1. Hf$_2$TiO$_6$ in P6$_3$/m, at T = 300 K: ML-r2SCAN meta-GGA lattice thermal diffusivity 1.81 mm²/s